Machine-learning estimates, not calculations

[ML-predicted HSE06] Si2N2O (Cmc21), S migration by the vacancy mechanism, orthorhombic, on N's site, paired with a vacancy of N, charge +4: long-range migration barrier = 3.46 eV
[surrogate HSE06] zircon, ZrSiO4, S atom at an interstitial site, q = -2: migration barrier = 0.39 eV
[ML-HSE06] rutile GeO2, diffusing N interstitials with charge +3: migration energy = 1.61 eV
[surrogate HSE06] TiO2 (I41/amd), interstitially diffusing Pt, q = +4, anatase: activation energy for migration = 1.96 eV
[ML-predicted r2SCAN] C, Pd(i)(+1), diamond-cubic: kinetic barrier to long-range diffusion = 2.57 eV
[surrogate HSE06] SiC (P63mc), substitutional La on the C sublattice diffusing with a C vacancy carrying total charge -2, 4H: long-range migration barrier = 4.43 eV
[estimated HSE06] rock-salt MgO, substitutional Ag on the Mg sublattice diffusing with a Mg vacancy in the -2 charge state: energy barrier for diffusion (excluding formation) = 2.1 eV
[estimated HSE06] YOF, Br interstitial carrying total charge +1, rhombohedral: diffusion barrier = 1.26 eV
[ML-estimated r2SCAN] LaAlO3 (R-3c), interstitial Zr diffusion, rhombohedral, charge +4: migration barrier = 2.82 eV
[ML-estimated r2SCAN] Ge (Fd-3m), Mg_Ge bound to a nearest-neighbour Ge vacancy in the -2 charge state, diamond-cubic: long-range migration barrier = 1.31 eV
[ML-r2SCAN] rutile SnO2, mobile interstitial Pd carrying total charge +3: activation energy for migration = 0.78 eV
[surrogate HSE06] YF3 (Pnma), interstitial antimony diffusion, orthorhombic, charge -1: rate-limiting migration barrier = 0.63 eV